compound; symmetry; system; method; remark; result
VMg3 (111) surface; Pm-3m; -; ML-r2SCAN meta-GGA; -; vacuum work function 3.97 eV
KTe2O6; C2/m; -; ML-r2SCAN meta-GGA; -; E_f -1.21 eV per atom
MoRh2Cu (11-20) surface; P63/mmc; -; ML-r2SCAN meta-GGA; -; vacuum work function 4.68 eV
Y5Ge3N; P63/mcm; (10-12) surface; ML-r2SCAN meta-GGA; -; E_surf 1.24 J m⁻²
sillenite Bi12GeO20 (100) on top of hexagonal GaS (0001); -; -; ML-r²SCAN+rVV10 with HSE06 band edges; -; hole barrier from Bi12GeO20 into GaS -0.10 eV
K2PaBr7 (10-1) surface; C2/c; from the bulk band edges; ML-r2SCAN meta-GGA; -; IP 6.99 eV
BiCuO2; P21/m; substitutional Ni on the Bi site; ML-HSE06 hybrid DFT; further charges may be stable; donor level (+/0) above E_v 0.01 eV
Bi12GeO20; I23; interstitial O, in the growth that favours it most; ML-r²SCAN with HSE06 band edges; further charges may be stable; defect formation energy with E_F halfway between the VBM and CBM 1.68 eV
Y2Cr2O7 (131) surface; C2/m; from the bulk band edges; ML-HSE06 hybrid DFT; -; IP 6.45 eV
Ag7Au8As (001) surface; I4/mmm; -; ML-r2SCAN meta-GGA; -; vacuum work function 4.78 eV
non-crystalline Te34Ge27C25Se14; -; -; ML-r²SCAN+rVV10; a learned potential made the glass; Young's modulus of elasticity 31.4 GPa
amorphous Ti36Si33Se31; -; -; ML-r²SCAN+rVV10; a learned potential made the glass; mass density (ρ) 4.24 g cm⁻³
NbV3S8; Cm; Nb and V on each other's sites, charge: 0; ML-r²SCAN+rVV10; -; total energy change on exchanging the positions of two nearby atoms -0.08 eV
In3AlP4; P-43m; neutral P-site vacancy, μ_P at the P-rich limit; ML-r2SCAN meta-GGA; -; formation enthalpy 3.40 eV
RbInO; I4/mmm; -; ML-r2SCAN meta-GGA; -; E_f -1.21 eV per atom
Ag2CoF7; I4/mmm; -; ML-r²SCAN+U; -; m_e* 1.39 m_e